Rough figures, taken from calculations and perturbed at random

| Crystal | Space group | System | Method | Result |
|---|---|---|---|---|
| 4H-SiC | P63mc | Sc on Si's site next to vanadium (V, which isn't a vacancy) on Si's site | approximate hybrid DFT (HSE06) | transition level below conduction band (+1/0) 3.46 eV |
| hafnon, HfSiO4 | - | N_O substitutional defect with the Al-on-Si substitution as its nearest neighbour | approximate HSE06 | charge transition level (-1/-2) below the conduction band minimum 3.37 eV |